Every entry in this file is a machine-learned estimate of what the listed functional would return, not a calculated or measured result. Some random noise has been added.

Applied to a complex of a chromium substitutional on aluminum and a cobalt substitutional on aluminum in wurtzite aluminum nitride (P6₃mc), surrogate HSE06 gives the binding energy of the complex (neutral defects, > 0 is attractive) as 1.36 eV.
Applied to the Ba/Si (001) heterointerface hosting In on the Si sublattice (remark: an idealized interface), surrogate r²SCAN gives the segregation energy (dopant energy at the best interface site minus that inside the semiconductor) as -1.55 eV.
Here the separation energy per unit area (after relaxation, impurity kept on the side that minimizes the energy) for a layer of Bi (0001) on a substrate of SiO2 (110) (rutile type) with 2.43 ML of F sandwiched between them (remark: not checked against measurements) is given by surrogate r²SCAN as 1.07 J m-2.
For the interfacial work of separation of the Ba (110)/Co2Si-structured Ni2Si (100) interface with 7.7e14 S atoms per square centimetre (remark: not checked against measurements), surrogate r²SCAN yields 0.51 J m-2.
The bulk-to-interface segregation energy that surrogate r²SCAN assigns to the N interstitial sitting between the amorphous AlLaO3 film and the Ge (001) surface (remark: an idealized interface; a learned potential made the glass) is about -2.1 eV.
Applied to a single As3GaV defect in Ge (remark: all defects neutral), surrogate HSE06 gives the total cluster binding energy as about 4.71 eV.
In the surrogate HSE06 description of a vacant site bordered by two Zn in substitutional positions in diamond-cubic Ge with Ta at an interstitial site attached, the trapping energy (energy released when the neutral cluster binds one more neutral interstitial) is 2.6 eV.
The value we adopt for the surrogate r2SCAN+rVV10 work of separation of a film of Os (0001) on TiO2 (100) (rutile type) with a sheet density of 1.2e15 S atoms per cm² at the interface (remark: this method failed a lab check: a work of adhesion's change between two substrates) is 0.5 J m-2.
